Compound, Space group, System, Method, Remark, Result
amorphous As13Ge7Te64S16, -, -, ML-r²SCAN+rVV10, a learned potential made the glass, Young's modulus (Y) 18.8 GPa
amorphous Ge31As7Se62, -, -, ML-r²SCAN with HSE06's shift, a learned potential made the glass; this method failed a lab check, predicted Tauc gap 1.47 eV
Ni2Li4Bi3F2, I4/mmm, -, ML-r²SCAN+rVV10, -, E_form -1.14 eV atom⁻¹
zirconium dodecaboride (111) contact on InSbS3 (001), -, -, ML-r²SCAN+rVV10 with HSE06 band edges, this method failed a lab check, φBn 0.46 eV
C10H12IN5O3, C2, -, ML-r²SCAN+rVV10, -, hole effective mass 7.7 m_e
ZrRhSb, Pnma, -, ML-DFT (r2SCAN), -, K0 159 GPa
PtO (platinum monoxide), P4_2/mmc, (113) surface, ML-DFT (r2SCAN), -, WF 5.85 eV
Zn impurity in Ag at T = 900 K, -, -, ML-DFT (r2SCAN), -, grain-boundary segregation free energy ΔG_seg -0.15 eV
BaCu2Se3, Pm, -, ML-r²SCAN+rVV10, -, K0 46.3 GPa
"amorphous Hf-Zn-O-N (cation ratio Hf:Zn = 93:7, N/(N+O) = 0.64)", -, -, ML-r²SCAN+rVV10, a learned potential made the glass, Young's modulus (Y) 164 GPa
Hf2N (dihafnium nitride), R-3m, (10-14) surface, ML-DFT (r2SCAN), -, WF 3.51 eV
Mg5Ag2In, I4/mcm, -, ML-DFT (r2SCAN), -, E_form -0.14 eV atom⁻¹
Mo3Y3O8, C2/m, at 300 K, ML-r²SCAN+U, -, lattice thermal conductivity κl in the absence of isotopic disorder 11.6 W/(m K)
Gd2MnN2, I4/mmm, -, ML-DFT (r2SCAN), -, modulus of rigidity 89 GPa
Sc5Ge3Zn, P6_3/mcm, (10-10) surface, ML-DFT (r2SCAN), -, WF 4.41 eV
palladium (001)/titanium disilicide (111) (C49 structure), -, -, ML-r²SCAN+rVV10, this method failed a lab check, interface separation energy 4.33 J/m2